Estimated by a model fitted to DFT

Crystal	Space group	System	Method	Remark	Result
4H-silicon carbide	-	complex of an interstitial vanadium atom and an interstitial Cu atom	surrogate hybrid DFT (HSE06)	shallow levels aren't counted	Ec − ε(+4/+3) 3.04 eV
bulk hexagonal BN	-	nearest-neighbour pair of one Mn atom in place of a host B atom and La occupying one B site	ML-HSE06	shallow levels aren't counted	transition level below conduction band (0/-1) 2.13 eV
cuprite (Cu2O)	-	Ga_O-Sb_Cu pair	ML-HSE06	shallow levels aren't counted	0/-1 thermodynamic level below the CBM 0.09 eV
θ-Al2O3	C2/m	P on O's site next to a vacancy of O	estimated HSE06	shallow levels aren't counted	+3/+2 level below the conduction band minimum 5.18 eV